Q: What does ML-r2SCAN meta-GGA give for Zn2Ga10C [Fmmm]?
A: The ε_2 at 5 eV excluding the intraband (Drude) term is 3.0.

Task: estimate the ML-r2SCAN meta-GGA result for trigonal Ti4V2PtW2 [#157].
Answer: ε_2 at 5 eV excluding the intraband (Drude) term 13

Task: estimate the ML-r2SCAN meta-GGA result for Ba2CaMgBe2Ge3 [P-42m].
Answer: ε_2 at 5 eV excluding the intraband (Drude) term 6.5

Task: estimate the ML-r2SCAN meta-GGA result for orthorhombic Ca4La8Pd6Pt [#55].
Answer: ε_2 at 5 eV excluding the intraband (Drude) term 6.3